Learned estimates of DFT results:

When V<sub>Ra</sub><sup>0</sup> in RaIrO<sub>3</sub> in C2/c, No. 15 (Ra-rich) is calculated with ML-r²SCAN, the ΔE<sub>f</sub> is 6.36 eV.
We ran ML-r2SCAN+rVV10 with HSE06 band edges on AgMg(110) on LaOCl(001) and found that its electron Schottky barrier is 1.27 eV.
We ran ML-r²SCAN on Ba<sub>3</sub>AcBiO<sub>6</sub> in R-3c, No. 167 (at 300 K) and found that its κ<sub>L</sub> (isotopically pure) is 1.68 W m-1 K-1.
When MnSi<sub>3</sub>OsW in I4mm, No. 107 is calculated with ML-r²SCAN, the ħω_p is 3.19 eV.
When NaYO<sub>2</sub> in R-3m, No. 166 is calculated with ML-HSE, the estimated E<sub>gap</sub> is 5.98 eV.
We ran ML-r²SCAN on amorphous SiO2/HfO2 with an oxide layer of 50% Al and 50% V (remark: a learned potential made the glass; this method failed a lab check; the HfO2 is largely crystalline) and found that its threshold-voltage change (ΔV<sub>TH</sub>) is 0.029 V.
When Fe<sub>2</sub>CrO<sub>4</sub> in C2/c, No. 15 is calculated with ML-r2SCAN+U and HSE06, the ε<sub>inf</sub> is 5.47.
We ran ML-r²SCAN on amorphous Si55Al26B19 oxide (remark: a learned potential made the glass) and found that its dielectric constant κ (static) is 4.40.
We ran ML-r2SCAN with HSE06's shift on amorphous Pd44Hf38B18 oxide (remark: a learned potential made the glass; this method failed a lab check) and found that its estimated E<sub>g</sub> (Tauc) is 3.55 eV.
We ran ML-r²SCAN on Y<sub>2</sub>MgMoO in P-31m, No. 162 and found that its estimated E<sub>gap</sub> is 0.00 eV.
When Si on Np's site in KNpN2 in C2/m is calculated with ML-r2SCAN with HSE06 band edges (remark: further charges may be stable), the (1+/0) thermodynamic transition level above the valence band edge is 0.78 eV.
We ran ML-RPBE on CuGaO (010) in P2<sub>1</sub>/m, No. 11 and found that its adsorption energy of atomic oxygen at the GGA-RPBE level is 1.26 eV.